Estimates, from a fitted model

Columns: ML-estimated thermal conductivity [W/mK]; ML-estimated Young's modulus [GPa]; ML-estimated highest phonon frequency [cm^-1]
NaNdO₂: 3.61 120 447
K4TaN6O12 [R-3]: 1.14 27 1390
MnSr₃Ta: 1.45 31 207
CaF₃K: 4.44 70 376
HfNiSi: 7.5 270 396
Sc₀.₃₈Yb₁.₆₂Si₂O₇: 3.91 190 1046
AgAs₂Er: 16.1 100 202
ClInO: 6.3 56 600
BaZn(CO3)2: 1.95 77 1443
SrZn2AgF7: 1.11 63 517
Zn₂.₅GaSn₂.₅O₇: 2.73 90 715
CaH₄O₆Se: 1.37 44 2499
Gd₃O₄S₃Sb: 1.34 100 597
Co₀.₈₉Mo₀.₁₁: 27.7 240 270
P₅Rb₃Se₁₈Zr₂: 0.73 24 473
ZnS₀.₉Se₀.₁: 7.9 90 328